Estimates, from a fitted model

Each compound, then its ML-estimated melting point [K]
I2 O7 = 465
lithium thallium cobalt chloride Li₂Tl₁₂Co₃Cl₂₀ = 667
LiIn3 = 600
Cs2SbS2I3 = 707
In3Pb2S2 = 721
Co1 Ge2 [Fm3̄m, #225] = 1197
magnesium iron antimonide Mg₂FeSb₂ = 1163
bismuth silicide Bi₂Si = 645
CuCoSbSe3 = 886
potassium calcium fluoride KCaF₃ = 1409
cesium phosphide Cs₃P₁₁ = 818
Lu₂O₀.₇₅S₂.₂₅ = 2014
calcium antimonide CaSb = 1491
GdIn₂ intermetallic = 1497
Li2Zn7Cd2GeSe12 = 1277
hafnium niobium boride Hf₀.₆₆₅₆Nb₀.₁₆₆₄B₂ [P6/mmm, #191] = 3376
Br6 K2 Pd1 = 686
titanium tungsten selenide TiWSe₄ = 1473
C12 Se1 = 1480
CeRe₂ intermetallic = 2162
thallium rhodium selenide Tl₂Rh₃Se₂ = 1086
Ge1 S4 Zn2 = 1314
Ca3PBr3 = 1472
AgLa6SnZn12 = 1208
Ir₀.₁Re₀.₉ intermetallic = 3151
As2 Er1 Mo1 P1 = 1681
CsS2 = 718
Cs2SBr6 = 811
CsSCO = 623
CoIn = 1304
rubidium praseodymium bromide Rb₃PrBr₆ = 975
TaOs₂ intermetallic = 3025